Output of a DFT surrogate:

Calculations on a scandium substitutional on aluminum (Sc_Al) in monoclinic InAlTe3 in Cc with ML-DD-RSH-CAM (remark: further charges may be stable) yield an acceptor level (-1/0) above Ev of 1.62 eV.
Calculations on a barium-site vacancy (V_Ba) in trigonal BaMg2As2 in P-3m1 with ML-hybrid DFT (HSE06) (remark: further charges may be stable) yield an acceptor level (-1/0) above Ev of 0.09 eV.
With ML-hybrid DFT (HSE06), we obtain for a lithium substitutional on zinc (Li_Zn) in tetragonal SrZnPF in P4/nmm (remark: further charges may be stable) an acceptor level (-1/0) above Ev of 0.03 eV.
Calculations on B on C's site in SiC in Pa-3 with ML-r2SCAN with HSE06 band edges (remark: further charges may be stable) yield an acceptor level (-1/0) above Ev of 0.69 eV.